Approximate values from a learned model for materials that may not exist (not simulated directly)

Calculations on KSrMnO4 (space group P212121) (at 300 K) with ML-r²SCAN+U yield a κL (isotopically pure) of 1.08 W/(m K).

Calculations on HoNi2P2 (space group I4/mmm) with ML-r²SCAN yield an E_form of -1.10 eV/atom.

Calculations on SrMoOF4 (space group Pbcm) with ML-r²SCAN+U (remark: without LO-TO splitting) yield a highest phonon wavenumber at q = 0 (without LO–TO splitting) of 763 cm⁻¹.

With ML-r²SCAN, we obtain for BaNi2Ir (space group R3m) a bulk modulus B of 87 GPa.

With an ML model of the study of a defect (r²SCAN, against HSE06's band edges), we obtain for an interstitial Sn atom in Li6Be3SiGe2S12 (space group P1) (remark: further charges may be stable) an E_form (mid-gap Fermi level, growth conditions favoring the defect) of 3.29 eV.

With ML-r²SCAN, we obtain for Zr3MoN6 (space group P2_1/c) an estimated bandgap of 0.96 eV.

Calculations on the β-In0.25Ga1.75O3/β-AlGaO3 heterojunction on β-Al0.75Ga1.25O3(001) with an ML model of a dielectric-dependent hybrid + SOC (remark: this method failed a lab check) yield a valence-band edge of β-In0.25Ga1.75O3 above that of β-AlGaO3 of 0.18 eV.

Calculations on rubidium iodide (110) on top of magnesium selenide (100) with ML-r²SCAN+rVV10 with HSE06 band edges yield a valence-band edge of RbI above that of MgSe of -1.25 eV.

Calculations on In0.875Ga0.125As/In0.625Al0.375P on GaAs(001) with ML-HSE06 + SOC (remark: this method failed a lab check) yield a valence-band edge of In0.875Ga0.125As above that of In0.625Al0.375P of 0.90 eV.

Calculations on tin dioxide (101) covered by chromium antimonide (10-10) with ML-r²SCAN+rVV10 with HSE06 band edges (remark: this method failed a lab check) yield an n-SBH of -0.08 eV.

With ML-r²SCAN with HSE06 band edges, we obtain for a missing Ti atom in Zn2Ti3O8 (space group P6_3mc) (remark: further charges may be stable) an acceptor ionization energy (0/1-) of 1.55 eV.

With ML-r²SCAN, we obtain for Zr11Ge3BC6 (space group R3m) a rigidity modulus of 111 GPa.

With ML-r²SCAN, we obtain for a (20-1)-oriented surface of MgSnSiO5 (space group P2_1/m) an ionization potential (IP) of 7.21 eV.

With ML-HSE06 + SOC, we obtain for the In0.0625Ga0.9375N/In0.0625Al0.9375N heterojunction on Mg0.0625Zn0.9375O(0001) (remark: this method failed a lab check) a conduction-band edge of In0.0625Al0.9375N above that of In0.0625Ga0.9375N of 1.13 eV.

Calculations on C16H20N2 (space group R3m) with ML-r²SCAN+rVV10, quasi-harmonic to first order yield a r²SCAN orientation-averaged coefficient of linear thermal expansion at room temperature of 25.6 ppm/K.

With ML-r²SCAN+rVV10 with HSE06 band edges, we obtain for AgMg(110) on LaAlO3(10−10) (rhombohedral perovskite structure) an n-SBH of 1.28 eV.